Learned estimates of DFT results for known or invented materials (not calculations):

[ML-r2SCAN shifted to the HSE06 gap] CeRh2Na2S6 [C2/m]: birefringence Δn at 589 nm = 0.93
[ML-r2SCAN shifted to the HSE06 gap] Cs3GaAc2O6 [C2/m]: birefringence Δn at 589 nm = 0.049
[ML-r2SCAN0, of the electrons alone, at long wavelengths] CaSr2Rb2KAs3 [P-62m]: RI = 2.41
[ML-r2SCAN] CsKIrF6 [P32]: μ_0M = 0.062 T